At the ML-r2SCAN+rVV10 level, K3MgBr5 (space group I4/mcm) shows an average electron effective mass of 0.37 m_0.
According to ML-r2SCAN+U, ZnLiF7 (space group Imma) has an average electron effective mass of 2.08 m_0.
According to ML-r2SCAN, SnMnMg2O6 (space group P222_1) has an average electron effective mass of 3.3 m_0.
According to ML-r2SCAN+rVV10, C20H22Br2I2N8O4Mo2 (space group P-1) has an average electron effective mass of 8.2 m_0.
According to ML-r2SCAN+rVV10, Ge8Cs5F3N2O (space group P-1) has an average electron effective mass of 0.98 m_0.
At the ML-r2SCAN+rVV10 level, PuScTlCl6 (space group P-31c) shows an average electron effective mass of 22.9 m_0.
At the ML-r2SCAN+rVV10 level, PbCa3Br8 (space group R-3m) shows an average electron effective mass of 0.77 m_0.
At the ML-r2SCAN level, SnNa4Cl6 (space group Cmcm) shows an average electron effective mass of 1.33 m_0.
According to ML-r2SCAN+U, MoV2ZrO6 (space group I-4) has an average electron effective mass of 4.6 m_0.
At the ML-r2SCAN level, Zn6NaCs15Si5Ge5 (space group Amm2) shows an average electron effective mass of 1.10 m_0.
At the ML-r2SCAN level, Ti11NiO24 (space group Immm) shows an average electron effective mass of 2.44 m_0.
At the ML-r2SCAN+U level, AuFe2NaF10 (space group P2_1/c) shows an average electron effective mass of 12.1 m_0.
According to ML-HSE06 with spin-orbit coupling where it matters, over all directions, Sn3Zn4CdCu3PbO16 (space group P2) has an average electron effective mass of 0.36 m_0.
According to ML-r2SCAN, YBa2SbO6 (space group R-3) has an average electron effective mass of 0.47 m_0.
At the ML-r2SCAN level, GaYLuSbO7 (space group C2/c) shows an average electron effective mass of 0.42 m_0.
At the ML-r2SCAN level, SnP4O12 (space group Pbcn) shows an average electron effective mass of 0.75 m_0.